{"formula": "Rh(111) coating on LaScO3(001) (orthorhombic perovskite type)", "xc": "ML-r²SCAN+rVV10 with HSE06 band edges", "Schottky barrier to the conduction band [eV]": 2.79}
{"formula": "YMgPd4", "sg": "F-43m", "case": "(110) surface", "xc": "ML-DFT-r2SCAN", "energy of hydrogen adsorption with the regularized-restored SCAN (r²SCAN) functional [eV]": -0.65}
{"formula": "ML MoSSe (S side down)/Pb(100) interface", "xc": "ML-r²SCAN+rVV10 with HSE06 band edges", "remark": "this method failed a lab check", "Schottky barrier to the conduction band [eV]": 0.27}
{"formula": "Te46Pt27", "sg": "#4", "case": "(102) facet", "xc": "ML-DFT-r2SCAN", "work function φ [eV]": 4.82}
{"formula": "IrB2H", "sg": "#13", "case": "(111) facet", "xc": "an ML model of the study of adsorption in HSE06 (starting from r²SCAN's structures)", "hybrid-DFT (HSE06) adsorption energy for *H [eV]": -0.54}
{"formula": "Ta(100) on AcBr3(10-10)", "xc": "ML-r²SCAN+rVV10", "remark": "this method failed a lab check", "separation work [J/m^2]": 0.67}
{"formula": "melt-quenched amorphous gallium-germanium-antimony-sulfur (44 at.% Ga, 17 at.% Ge, 28 at.% Sb and 11 at.% S)", "xc": "ML-r²SCAN+D3", "remark": "a learned potential made the glass", "formation energy per atom (ΔE_f) [eV per atom]": -0.20}
{"formula": "Nb2MoN3", "sg": "P321", "case": "(0001) surface", "xc": "ML-DFT-r2SCAN", "surface formation energy [J/m^2]": 2.46}
{"formula": "RuSb2(010) with an AlInAs2(001) [zincblende (100)] overlayer", "xc": "ML-r²SCAN+rVV10 with HSE06 band edges", "valence band lineup (AlInAs2 measured from RuSb2) [eV]": 0.01}
{"formula": "TiN(001) on Al-ended LiAlO2(101) (γ-LiAlO2 structure)", "xc": "ML-r²SCAN+rVV10 with HSE06 band edges", "Schottky barrier to the conduction band [eV]": 2.11}
{"formula": "HfScCN", "sg": "#160", "case": "neutral N-site vacancy, nitrogen-rich environment", "xc": "ML-DFT-r2SCAN", "formation energy E_f [eV]": 3.63}
{"formula": "V2Ru3P3", "sg": "#6", "xc": "ML-DFT-r2SCAN", "bulk elastic modulus [GPa]": 215}
{"formula": "RbAuSe3", "sg": "#15", "xc": "ML-r²SCAN+rVV10", "effective mass of holes [m0]": 1.05}
{"formula": "K(110) on SiO2(001) (α-cristobalite structure)", "xc": "ML-r²SCAN+rVV10 with HSE06 band edges", "Schottky barrier to the conduction band [eV]": 2.20}
{"formula": "interface between a-Al0.5Ti0.5O1.27N0.32 and GaN", "xc": "ML-r²SCAN with hybrid band edges", "remark": "a learned potential made the glass; this method failed a lab check", "conduction band offset (CBO, barrier for electrons) [eV]": 0.84}
{"formula": "Al5In3Bi2Sb10", "sg": "#160", "case": "neutral Sb-site vacancy, antimony-rich environment", "xc": "ML-DFT-r2SCAN", "formation energy E_f [eV]": 1.99}
{"formula": "Ni3Sn4(001)/Mg2NF(001) interface", "xc": "ML-r²SCAN+rVV10 with HSE06 band edges", "remark": "this method failed a lab check", "Schottky barrier to the conduction band [eV]": 1.55}
{"formula": "ScPt(110) on As(0001)", "xc": "ML-r²SCAN+rVV10", "remark": "this method failed a lab check", "separation work [J/m^2]": 1.40}
{"formula": "Sr2Mg6Zn9Cu4Ni2", "sg": "P4/mmm", "xc": "ML-DFT-r2SCAN", "bulk elastic modulus [GPa]": 65}
{"formula": "CuPd(110) coating on CeO2(111) (fluorite type)", "xc": "ML-r²SCAN+rVV10 with HSE06 band edges", "Schottky barrier to the conduction band [eV]": 0.86}
{"formula": "CuInAl4S8", "sg": "F-43m", "xc": "ML-DFT-r2SCAN", "heat of formation [eV per atom]": -1.08}
{"formula": "crystalline HfZr on top of a-HfSiO4", "xc": "ML-DFT-r2SCAN", "remark": "a learned potential made the glass; this method failed a lab check", "effective workfunction Φ_eff [eV]": 3.91}
{"formula": "Y3MgAu3", "sg": "#12", "case": "(201) facet", "xc": "ML-DFT-r2SCAN", "surface formation energy [J/m^2]": 1.09}
{"formula": "a-SiO2/a-HfO2 heterostructure with a ternary oxide interlayer of 50 cation% Ca and 50 cation% Ti", "xc": "ML-DFT-r2SCAN", "remark": "a learned potential made the glass; this method failed a lab check; the HfO2 is largely crystalline", "shift in threshold voltage [V]": -0.442}
{"formula": "BaBiSbO6", "sg": "#163", "case": "Cl-on-O substitution", "xc": "ML-DFT-HSE06", "remark": "further charges may be stable", "(+/0) thermodynamic transition level above the valence band edge [eV]": 2.73}
{"formula": "Sc3AsTe", "sg": "#15", "xc": "ML-DFT-r2SCAN", "Drude plasma frequency [eV]": 1.78}
{"formula": "Mn2Fe3", "sg": "#123", "case": "(212) facet", "xc": "ML-r²SCAN+rVV10", "work function φ [eV]": 4.11}
{"formula": "ErMgRh4", "sg": "#216", "xc": "ML-DFT-r2SCAN", "heat of formation [eV per atom]": -0.58}
{"formula": "Ga2NP", "sg": "#115", "case": "Ga vacancy hopping, ion charge: 3, path: the easiest", "xc": "ML-HSE06 on a learned potential's paths", "migration barrier [eV]": 1.64}
{"formula": "TlMnPdCl6", "sg": "#1", "xc": "ML-r²SCAN+U+rVV10", "heat of formation [eV per atom]": -1.01}
{"formula": "Ca3AuGa3", "sg": "C2/m", "xc": "ML-DFT-r2SCAN", "shear modulus [GPa]": 25.2}
{"formula": "GaAgSn", "sg": "#38", "case": "(011) facet", "xc": "ML-RPBE", "RPBE adsorption energy of N [eV]": 1.14}